Estimates, from a fitted model

Columns: ML-estimated band gap [electron volts]; ML-estimated static dielectric constant; ML-estimated thermal conductivity [W/(m K)]; ML-estimated energy of formation [eV/at.]
Dy0.58VBi0.42O4 (I4_1/amd): 2.75 20.6 3.00 -2.65
CaLaSi4N7: 4.65 14.7 5.1 -1.47
NdTeI: 1.97 12.3 1.09 -1.66
Ba1.97O6ScSr0.03Ta: 4.41 35.3 4.67 -3.56
SrHgSe2: 1.62 18.9 0.64 -1.25
CuGa0.12In0.88Te2: 1.03 12.3 3.33 -0.33
Cs2SnCl2Br4: 3.35 6.9 0.53 -1.58
AgInAl3.6Nd0.4Se8: 2.20 9.5 0.99 -0.97
La2.16Ca0.84Te4: 1.13 21.2 0.96 -1.81
LaSiTe3: 1.28 15.6 0.72 -1.00
Sr2BiVO6: 2.86 13.6 1.53 -2.63
Sr0.75SiZn0.25N2 (Pna2_1): 4.26 13.1 3.74 -1.33
Rb0.75K0.25Sb4F13: 5.26 10.9 0.77 -2.48
ScCu(PSe3)2: 1.52 11.1 3.29 -0.64
NbO0.89N0.8Br0.2: 1.44 25.2 5.9 -1.91
LuZnAlO4: 5.04 10.9 6.1 -3.17